A fitted model's guesses (not simulated directly).

MgCu2Po4 in Fddd | ML-HSE | estimated band gap: 0.00 eV
SnSi3O8 in P3221 | ML-HSE | estimated band gap: 5.69 eV
Mg2ZnN2 in Ibca | ML-HSE | estimated band gap: 1.87 eV
Co2ScTaO6 in R3 | ML-HSE | estimated band gap: 4.16 eV
Al4Ga13As5S2O44 in P42/mnm | ML-G0W0 with spin-orbit coupling | estimated band gap: 4.86 eV
K2ZnS2 in Ibam | ML-HSE | estimated band gap: 3.91 eV
ZnGa2Se4 in P-3m1 | ML-HSE06+D3 | estimated band gap: 0.68 eV
Na3Y3TeS8 in R-3m | ML-DD-RSH-CAM with spin-orbit coupling | estimated band gap: 2.79 eV